These calculated values have been blurred a little, so none is exact.

For the GaAs/Al0.875Ga0.125P0.875Sb0.125 interface, coherently strained to (001)-oriented GaAs, approximate HSE06 + SOC gives the electron barrier from the first layer into the second as about -0.3 eV.
Question: For the In0.75Al0.25As0.8125P0.1875/InP interface, coherently strained to (001)-oriented InP, what is the electron barrier from the first layer into the second in approximate HSE06 + SOC? Answer: about -0.14 eV.
With approximate HSE06 + SOC, the electron barrier from the first layer into the second for the MgSe0.9375Te0.0625/ZnSe0.375Te0.625 interface, coherently strained to (001)-oriented InP is -0.1 eV.
With exchange and correlation described by approximate dielectric-dependent hybrid + SOC, the electron barrier from the first layer into the second for the Ba0.5Ca0.5TiO3/CaHfO3 interface, coherently strained to (001)-oriented SrTiO3 (remark: this method failed a lab check: barrier for electrons) is 2.77 eV.
